Calculated results with some random noise added

m-HfO2, Sr_Hf-Sr_Hf pair by approximate HSE06 (remark: the host may rearrange around Sr_Hf–Sr_Hf(+1); a lower state of Sr_Hf–Sr_Hf(+1) may be missing; the host may rearrange around Sr_Hf–Sr_Hf(0)) => +1/0 ionization level above the VBM 0.77 eV
θ-Al2O3, F_O-Hf_Al complex by approximate HSE06 => +2/0 charge-state transition energy above the VBM 4.56 eV
wurtzite GaN, one In atom in place of a host Ga atom and F at an interstitial site side by side by approximate HSE06 (remark: In_Ga–F_i(+1) is lower with its parts further apart; In_Ga–F_i can rearrange into a lower defect; the host may rearrange around In_Ga–F_i(+1)) => E(+1/-1) − E_VBM 0.71 eV